Machine-learning estimates, not calculations

Compound	Space group	System	Functional	Remark	Result
ZrO2	P42/nmc	migration of interstitial Mo, tetragonal, charge +2	ML-predicted r2SCAN	-	activation energy for migration 2.23 eV
monoclinic HfO2	-	Ca on Hf's site next to Ca on Hf's site	ML-predicted HSE06	shallow levels aren't counted	transition level above valence band (-1/-2) 1.1 eV
theta-Al2O3	-	Mg replacing an Al atom next to S on the O site	ML-predicted HSE06	shallow levels aren't counted	+1/0 level relative to the VBM 1.82 eV
SnO2	P42/mnm	Fe migration by the interstitial mechanism, rutile, charge +4	ML-estimated r2SCAN	-	activation energy for migration 1.17 eV